Machine-learning estimates, not calculations

Crystal; Symmetry; System; Functional; Remark; Result
GaAs; -; vacancy-mediated O_As (V_As partner), q = -2, zinc-blende; estimated HSE06; -; energy barrier for diffusion (excluding formation) 2.76 eV
bixbyite In2O3; Ia-3; nearest-neighbour pair of one Sb atom in place of a host In atom and the Cl_i defect; surrogate HSE06; shallow levels aren't counted; +2/+1 level, VBM-referenced 2.45 eV
alpha-quartz SiO2; P3221; interstitial Cr next to interstitial F; ML-predicted HSE06; -; binding energy with pair and constituents neutral 4.38 eV
wurtzite AlN; -; one Be atom in place of a host Al atom and one Fe atom in an interstitial position on neighbouring sites; ML-HSE06; shallow levels aren't counted; transition level for +3/+2 relative to the VBM 0.04 eV
zinc-blende GaP; F-43m; Be at an interstitial site next to Ta occupying one Ga site; ML-HSE06; -; energy lowering upon pairing, Ta_Ga(0) + Be_i(+2) → Ta_Ga–Be_i(+2) 0.65 eV
BAs; F-43m; titanium hopping via vacancies, zinc-blende, on B's site, paired with a vacancy of B, charge -4; ML-HSE06; -; activation energy for migration 3.76 eV
zinc-blende SiGe; -; complex of Ag replacing a Ge atom and substitutional Sb on the Si sublattice, an ordered alloy; ML-HSE06; -; pair binding energy for a Fermi level at the conduction band's bottom 1.02 eV
ferroelectric orthorhombic HfO2; -; Re on Hf's site next to a vacancy of Hf; ML-predicted HSE06; shallow levels aren't counted; location of ε(+2/+1) above the valence band edge 1.31 eV
Sc2O3; -; Pt interstitial in the +1 charge state, bixbyite; estimated r2SCAN; -; rate-limiting migration barrier 1.52 eV
4H-SiC; -; C_Si-Pt_Si pair; ML-predicted HSE06; -; complex binding energy with E_F at mid-gap 0.34 eV
fluorite-type NiSi2; -; As_Ni with a neighbouring V_Ni; ML-predicted r2SCAN; -; migration barrier 3.16 eV
TiSi2; Fddd; platinum migration by the vacancy mechanism, C54, on Si's site, paired with a vacancy of Si; ML-estimated r2SCAN; -; hopping barrier for long-range diffusion 1.47 eV
cubic diamond (C); -; 1NN complex of a single Sb atom replacing C with one Sn atom in place of a host C atom; ML-HSE06; -; charge-neutral pair binding energy -3.4 eV
α-quartz GeO2; -; vacancy of O next to interstitial Na; surrogate HSE06; shallow levels aren't counted; transition level above valence band (+1/-1) 4.73 eV
bixbyite Y2O3; -; N on O's site next to Si on O's site; ML-predicted HSE06; shallow levels aren't counted; -1/-3 level relative to the VBM 4.36 eV
wurtzite GaN; P63mc; Y at a site normally held by Ga paired with a single S atom replacing N at nearest-neighbour distance; ML-predicted HSE06; -; binding energy (positive if they attract) (between neutral defects) -0.15 eV